Surrogate-model predictions

Compound  Symmetry  Case  Functional  Remark  Result
wurtzite AlN  -  complex of W replacing an Al atom and a Ni interstitial  estimated HSE06  shallow levels aren't counted  transition level above valence band (+3/+2) 1.62 eV
4H-SiC  P63mc  complex of platinum replacing a silicon atom and silicon replacing a carbon atom  estimated HSE06  shallow levels aren't counted  ε(+1/0) above the valence band maximum 0.8 eV
α-GaN  -  complex of substitutional C on the N sublattice and a N interstitial  estimated HSE06  shallow levels aren't counted  ε(+3/+2) referenced to the valence band edge 0.4 eV
monoclinic Ga2O3  -  Re in place of one Ga atom paired with a K interstitial  ML-HSE06  shallow levels aren't counted  ε(+4/+3) referenced to the valence band edge 1.17 eV
monoclinic ZrO2  -  Li_Zr-Nb_Zr complex  surrogate HSE06  shallow levels aren't counted  thermodynamic charge transition level (+2/+1) from the valence band 0.58 eV
α-Al2O3  -  C_Al-Fe_Al complex  ML-predicted HSE06  shallow levels aren't counted  transition level above valence band (-2/-4) 6.31 eV
wurtzite ZnO  -  Nb substituting for Zn paired with the Cl-on-O substitution at nearest-neighbour distance  estimated HSE06  shallow levels aren't counted  +3/+2 ionization level above the VBM 1.48 eV
α-quartz SiO2  -  Ge on Si's site next to Zn on Si's site  ML-HSE06  shallow levels aren't counted  ε(-1/-2) referenced to the valence band edge 2.82 eV
hafnon (HfSiO4)  -  nearest-neighbor pair of magnesium in place of one silicon atom and arsenic replacing a hafnium atom  ML-HSE06  shallow levels aren't counted  (0/-1) level measured from the valence band maximum 1.28 eV
silicon  -  Ni_i interstitial beside a Co atom at an interstitial site  ML-estimated HSE06  shallow levels aren't counted  (+1/0) level measured from the valence band maximum 1.02 eV
InGaZnO4  P2/m  P substituting for Ga beside Ga substituting for Zn, an ordered alloy  ML-predicted HSE06  shallow levels aren't counted  +3/+1 level, VBM-referenced 2.51 eV
zinc-blende GaAs  F-43m  Nb on Ga's site next to a vacancy of Ga  surrogate HSE06  shallow levels aren't counted  transition level above valence band (-1/-2) 1.04 eV
HfZrO4  Pc  nearest-neighbour pair of one Al atom in place of a host Zr atom and a single Be atom replacing Zr, an ordered alloy  estimated HSE06  shallow levels aren't counted  -1/-3 charge-state transition energy above the VBM 1.81 eV
bixbyite In2O3  Ia-3  Be_i-O_i pair  ML-HSE06  shallow levels aren't counted  location of ε(+2/0) above the valence band edge 1.44 eV
hexagonal BN  -  B_N-Zr_B pair  ML-predicted HSE06  shallow levels aren't counted  +1/0 ionization level above the VBM 2.05 eV
monoclinic HfO2  P21/c  Y on Hf's site next to interstitial Li  ML-predicted HSE06  shallow levels aren't counted  transition level above valence band (0/-1) 5.58 eV
C  Fd-3m  complex of substitutional fluorine on the carbon sublattice and magnesium substituting for carbon  ML-HSE06  shallow levels aren't counted  energy of the 0/-1 transition above the valence band top 2.03 eV
bixbyite Sc2O3  -  F on the O site next to a Be_i interstitial  surrogate HSE06  shallow levels aren't counted  location of ε(+3/+1) above the valence band edge 4.23 eV
quartz-type GeO2  -  Lu_Ge substitutional defect immediately neighbouring one Zn atom in place of a host Ge atom  ML-predicted HSE06  shallow levels aren't counted  -1/-2 level, VBM-referenced 3 eV
rutile TiO2  -  nearest-neighbour configuration of one K atom in place of a host Ti atom and the N-on-O substitution  estimated HSE06  shallow levels aren't counted  E(+1/-1) − E_VBM 1.93 eV
cuprite Cu2O  -  substitutional Sc on the Cu site with interstitial Na as its nearest neighbour  ML-HSE06  shallow levels aren't counted  +2/+1 charge-state transition energy above the VBM 0.96 eV
2H-WSe2  -  F_Se-F_i pair  ML-estimated HSE06  shallow levels aren't counted  0/-1 ionization level above the VBM 1.42 eV
beta-Si3N4  P63/m  complex of a hafnium atom occupying a silicon site and zirconium substituting for silicon  estimated HSE06  shallow levels aren't counted  energy of the 0/-1 transition above the valence band top 4.07 eV